Compound & Space group & Method & Bulk modulus [GPa] \\
\hline
ScZn2 & P6/mmm & ML-r²SCAN & 86 \\